Values estimated by a neural network for known or invented materials (not first-principles results):

Task: estimate the ML-r2SCAN result for monoclinic AgAlGe2O6 [C2/c].
Answer: rate of change of the band gap with pressure -37 meV/GPa